Wherever a method is named below, the value is a machine-learned estimate of what it would give, not a calculation or measurement. Some random noise has been added.

Surrogate HSE06 hybrid DFT | vanadium at an interstitial site paired with a substitutional Na dopant in cubic C (Fd-3m, #227) | binding energy (positive if they attract) (between neutral defects) | about 7.0 eV
Next is the Cu_i–W_In center in bixbyite indium oxide (Ia-3, cubic), where surrogate HSE06 hybrid DFT puts the binding energy of the complex (positive means attraction) for neutral pair from neutral constituents at about -1.0 eV.
The surrogate HSE06 hybrid DFT sequential binding energy (energy with which the preformed neutral cluster holds one further neutral interstitial) for an extra Cr atom between lattice sites added to the vacancy-dopant cluster GaV in germanium is 3.01 eV.
Q: What is the surrogate r2SCAN+rVV10 work of separation (relaxed, with the impurity staying on whichever surface gives the lower energy) for the In(101)/V-ended VB$_2$(0001) junction incorporating 10.1 atoms of C per square nanometre (remark: this method has passed no lab check, and failed one on pairs that react)? A: about 1.75 J m⁻².
Surrogate HSE06 hybrid DFT association energy for neutral defects (energy released on pairing) for the Cl_{O}-Mn_{Ge} associate in α-quartz germanium dioxide (#152): 4.4 eV.
The binding energy (positive if they attract) (between neutral defects) that surrogate HSE06 hybrid DFT assigns to the W-vacancy pair (W_{i}–v_{O}) in θ-Al2O3 (#12) is 3.5 eV.
Result for interstitial Ta at the interface of a-Sc$_{0.8}$Y$_{0.2}$O$_{1.5}$ on Si(001) (remark: an idealized interface; a learned potential made the glass), surrogate r2SCAN meta-GGA level, segregation energy (energy change on moving the dopant from inside the semiconductor to its most stable interface site): 0.0 eV.
With the surrogate r2SCAN meta-GGA functional, the segregation energy for the Re$_2$P/Si(001) heterointerface hosting the Zn_Si substitutional defect (remark: an idealized interface) works out to about -1.59 eV.
